1. Nd2HfSb2Se2O9 [C2/c], at 300 K: ML-DFT (r2SCAN) isotopically pure lattice thermal conductivity 2.5 W/(m K)
2. Tl dissolved in Ti at 450 K: ML-DFT (r2SCAN) free energy of segregation to grain boundaries -0.3 eV
3. rhombohedral SrAl7W7C17 [R-3m, #166]: ML-r2SCAN, quasi-harmonic to first order mean linear thermal expansion at 300 K by r2SCAN 5 10⁻⁶/K
4. cubic KMgF3(100)/trigonal ZrS2(0001) interface: ML-r2SCAN+rVV10 with HSE06 band edges valence offset (film less substrate) -2.1 eV
5. orthorhombic CaYPdCu (011) [Amm2, #38]: an ML model of the study of adsorption in HSE06 (starting from r2SCAN's structures) adsorption energy of H by HSE06 -0.7 eV
6. monoclinic KFe(SSe4)2·H2Se [P21/m, #11]: ML-hybrid DFT (HSE06) electronic permittivity 6.2
7. orthorhombic Ca3Bi2Te6 [Pbam, #55]: ML-hybrid DFT (HSE06) formation energy -1.1 eV/atom
8. amorphous Hf0.65B0.14Fe0.14Ta0.07: ML-DFT (r2SCAN) (remark: a learned potential made the glass) formation energy 0.0 eV/atom
9. tetragonal CrGa2 (112) [P4/mmm, #123]: ML-DFT (r2SCAN) work function 4.3 eV
10. ScBO3 [R-3c], (10-14) surface: ML-DFT (PBEsol) ionization potential 7.0 eV
11. cubic SrO(100)/cubic PbS(110) interface, coincidence cell 3: ML-r2SCAN+rVV10 with HSE06 band edges valence offset (film less substrate) -1.6 eV
12. rhombohedral Rb2Sn(ScO3)6 [R-3, #148]: ML-DFT (r2SCAN) electron effective mass 6 m_e
13. amorphous Te0.84Si0.1Sb0.06: ML-hybrid DFT (HSE06) (remark: a learned potential made the glass) predicted gap without tail states 1.3 eV
14. a-ZrO2 covered by Hf3Ti, with 2 O/nm² at the interface: ML-DFT (r2SCAN) (remark: a learned potential made the glass; this method failed a lab check) effective work function 3.6 eV
15. rhombohedral Ra6YAc(AuO3)6 [R-3, #148], temperature: 300: ML-DFT (r2SCAN) mean lattice thermal conductivity with one isotope of each element at 300 K by the Boltzmann equation in r2SCAN 1.6 W/(m K)
16. junction between BaTi0.75Sn0.25O3 and Sr0.5Pb0.5Zr0.5Hf0.5O3 grown on BaSn0.5Ge0.5O3(001): an ML model of a dielectric-dependent hybrid with spin–orbit coupling (remark: this method failed a lab check) hole barrier from the first layer into the second -0.9 eV
17. amorphous Ge0.55Y0.27Ta0.13Al0.05O1.91: ML-hybrid DFT (HSE06) (remark: a learned potential made the glass) predicted gap with tail states 4.9 eV
18. monoclinic MgGa2TeO6 (110) [C2/c, #15], from the bulk band edges: ML-hybrid DFT (HSE06) ionization potential 7.5 eV
19. YbAlHf2O6 [Fm-3m], (111) surface: ML-DFT (r2SCAN) work function 3.4 eV
20. rhombohedral GaSi2Ni2Mo3Rh4 [R-3m, #166]: ML-DFT (r2SCAN) (remark: without LO-TO splitting) highest zone-center phonon 344 cm-1
21. hexagonal ScPt2B [P6222, #180]: ML-DFT (r2SCAN) formation energy -1.0 eV/atom
22. orthorhombic ordered MgTe0.5S0.5 [Pna21, #33]: ML-r2SCAN+rVV10 (remark: without LO-TO splitting) highest zone-center phonon 345 cm-1
23. tetragonal CuGaSe2(110) on a hexagonal MoSe2(0001) substrate, coincidence cell 2: ML-r2SCAN+rVV10 (remark: this method failed a lab check) work of separation 0.3 J/m²
24. Ge dissolved in Ni at 700 K: ML-DFT (r2SCAN) free energy of segregation to grain boundaries -0.4 eV